{"compound": "CdHf₂O₅", "space_group": "C2", "method": "ML-DFT (r2SCAN)", "mean electron mass [m_e]": 0.51}
{"compound": "K₂InO₂F", "space_group": "Pmmn", "method": "ML-DFT (r2SCAN)", "mean electron mass [m_e]": 0.44}
{"compound": "LuGaTe₃", "space_group": "Cmc2₁", "system": "carriers: electrons", "method": "ML-HSE06 with spin-orbit coupling where it matters, over all directions", "mean electron mass [m_e]": 0.34}
{"compound": "Mg₅CdHg₂Te₇Se", "space_group": "P2/m", "method": "ML-r2SCAN+rVV10, without spin-orbit coupling, over all directions", "mean electron mass [m_e]": 0.197}
{"compound": "KRhPbH₆", "space_group": "F4̄3m", "method": "ML-DFT (r2SCAN)", "mean electron mass [m_e]": 0.49}
{"compound": "Ba₄Ra₂Pr₃H₂₁", "space_group": "C2/c", "method": "ML-DFT (r2SCAN)", "mean electron mass [m_e]": 1.10}
{"compound": "Sr₄HfZr₃F₂₄", "space_group": "R3̄m", "method": "ML-DFT (r2SCAN)", "mean electron mass [m_e]": 16.4}
{"compound": "gallium(III) telluride (Ga₂Te₃)", "space_group": "P4₂/mnm", "method": "ML-r2SCAN+rVV10", "mean electron mass [m_e]": 0.36}
{"compound": "Ba₃Zr₂O₇", "space_group": "I4/mmm", "method": "ML-HSE06 with spin-orbit coupling where it matters, over all directions", "mean electron mass [m_e]": 0.60}
{"compound": "OSF", "space_group": "Cmce", "method": "ML-DFT (r2SCAN)", "mean electron mass [m_e]": 1.94}
{"compound": "Ag2MgTh2F14", "space_group": "C2/m", "method": "ML-DFT (r2SCAN)", "mean electron mass [m_e]": 9.8}
{"compound": "Rb₂BiInBr₆", "space_group": "R3", "method": "ML-r2SCAN+rVV10", "mean electron mass [m_e]": 0.62}
{"compound": "ThCo₄Ge₃AsP₁₄", "space_group": "I4̄2m", "method": "ML-DFT (r2SCAN)", "mean electron mass [m_e]": 0.76}
{"compound": "BiRb₃Ag₂P₂", "space_group": "Pm", "method": "ML-r2SCAN+rVV10", "mean electron mass [m_e]": 0.42}
{"compound": "C₈H₁₁NO₂Se", "space_group": "P1̄", "method": "ML-r2SCAN+rVV10", "mean electron mass [m_e]": 4.2}
{"compound": "calcium tellurite (CaTeO₃)", "space_group": "P2₁/c", "method": "ML-DFT (r2SCAN)", "mean electron mass [m_e]": 1.69}